According to ML-r2SCAN, quasi-harmonic to first order, Sc$_2$B$_3$Mo$_3$NO [Immm] has a mean linear thermal expansion at 300 K by r2SCAN of 6.3 10⁻⁶/K.
At the ML-r2SCAN level, W$_2$Fe$_{21}$C$_6$ [Fm$\bar{3}$m] shows a mean linear thermal expansion at 300 K of 9.3 ppm/K.
At the ML-r2SCAN, quasi-harmonic to first order level, Ca$_3$MgO$_4$ [Cm] shows a mean linear thermal expansion at 300 K by r2SCAN of 7.3 10⁻⁶/K.
According to ML-r2SCAN, quasi-harmonic to first order, TiNbAuN [P$\bar{3}$m1] has a mean linear thermal expansion at 300 K by r2SCAN of 9.1 10⁻⁶/K.